VFe3Ir6Pt6 [Pm] by ML-r2SCAN → formation energy from the elements -0.2 eV/atom
a-SiO₂/a-HfO₂ (oxide layer: 50% Lu + 50% Mo) by ML-r2SCAN (remark: a learned potential made the glass; this method failed a lab check; the HfO2 is largely crystalline) → ΔV_T -0.12 V
zirconium(0001) on Ta-ended ditantalum boride (001) (CuAl2 type) by ML-r²SCAN+rVV10 (remark: this method failed a lab check) → ideal work of separation 4.1 J m⁻²
orthorhombic C2 Ge1 Si1 [Pmc2₁], V_Ge (q = 0), germanium-rich environment by ML-r2SCAN → formation energy E_f 5.7 eV